Within ML-r2SCAN+rVV10 with HSE06 band edges, the CuAl(001)/SeO2(100) interface (remark: this method failed a lab check) is found to have an electron Schottky barrier of 2.0 eV. P6/mmm TiB2(10-12) on Cmc21 Sr2Nb2O7(010) was studied in ML-r2SCAN+rVV10 with HSE06 band edges (remark: this method failed a lab check), where its electron Schottky barrier equals 0.0 eV. Within ML-r2SCAN+rVV10 with HSE06 band edges, the PdCoO2(01-12)/SiC(110) [F-43m] interface (remark: this method failed a lab check) is found to have an electron Schottky barrier of 0.7 eV. Within ML-r2SCAN+rVV10 with HSE06 band edges, Fm-3m Al(100) on R-3m BaTiF6(11-20) (remark: this method failed a lab check) is found to have an electron Schottky barrier of 0.5 eV.